Properties predicted by machine learning for known or invented materials

Calculations on Tl₂TiW₃O₁₂ (P31m, No. 157) with ML-r2SCAN yield a magnetic moment of 0.000 Bohr magnetons per atom.
Calculations on BeAl₂SnP₄ (I4̄, No. 82) with ML-r²SCAN+rVV10 yield a predicted dE_g^dir/d ln V of 1.65 eV.
With ML-r²SCAN+rVV10 shifted to the HSE06 gap, we obtain for K₄Y₃NpS₈ (P2₁2₁2₁, No. 19) a birefringence in the long-wavelength limit of 0.139.
Calculations on As₂W₂O₉ (Cc, No. 9) with ML-r2SCAN yield a K of 41 GPa.